ML-HSE06 predicts that trigonal Sr(OH)$_{2}$ in P-3m1 has an electronic permittivity of 2.48.

ML-r²SCAN+rVV10 with HSE06 band edges gives a vacancy on the sulfur sublattice (V$_{\mathrm{S}}$) in rhombohedral CaBeSSe in R3m (under the most favorable growth conditions for the defect) (remark: further charges may be stable) a formation energy with Fermi level in mid gap of 1.24 eV.

ML-r2SCAN gives a-HfO$_{2}$ with a largely disordered AgTl metal gate (remark: a learned potential made the glass) a unrelaxed work of separation of 0.38 J/m².

ML-r²SCAN+rVV10 predicts that orthorhombic Ca-Ag-Zn compound Ca$_{3}$Ag$_{3}$Zn$_{8}$ in Immm has a bulk modulus of 68 GPa.

ML-HSE06 predicts that the (02-21) face of rhombohedral bismuth bromide (BiBr$_{3}$) in R-3 (from the bulk band edges) has an ionization potential of 7.46 eV.

ML-HSE06 gives Ta on Hf's site in Li2HfO3 in Cmcm (remark: further charges may be stable) a transition level above valence band (+1/0) of 4.57 eV.

ML-r²SCAN+rVV10 gives monoclinic magnesium cobalt sulfide (MgCoS$_{2}$) in P2$_{1}$/c (at a temperature of 300 K) an isotopically pure lattice thermal conductivity of 7.5 W/(m K).

ML-r²SCAN+rVV10 predicts that non-crystalline Ta$_{0.89}$Ge$_{0.11}$O$_{x}$ (remark: a learned potential made the glass) has a formation energy of -2.90 eV/atom.

ML-HSE06 predicts that IH4C2PO6 in P21 has an electronic permittivity of 2.66.

ML-r²SCAN+rVV10 with HSE06 band edges predicts that Fm-3m Cu(100) on P4/nmm LaSF(001) (remark: this method failed a lab check) has an electron barrier of -0.19 eV.

ML-r2SCAN gives an amorphous SiO$_{2}$/HfO$_{2}$ gate stack with 75% Ga–25% V oxide dipole layer (remark: a learned potential made the glass; this method failed a lab check; the HfO2 is largely crystalline) a threshold shift of 0.076 V.

ML-HSE06 gives the (121) surface of Cs9Rb3Bi4Cl24 in P42/m (from the bulk band edges) an ionization potential of 6.62 eV.

ML-r2SCAN gives LiRb2CoF6 in Fm-3m an energy of formation of -2.77 eV per atom.

ML-r²SCAN on a learned potential's paths gives lanthanum vacancy diffusion in hexagonal lanthanum gallium oxide (LaGaO$_{3}$) in P6$_{3}$cm (ion charge: 3, path: the easiest) a migration barrier of 2.29 eV.

ML-r2SCAN predicts that a neutral Sn vacancy in NbInSn in Fdd2 (Sn-rich) has a defect formation energy of 2.22 eV.

ML-r2SCAN gives Ti20Fe12TeS3 in Ima2 an energy of formation of -0.42 eV per atom.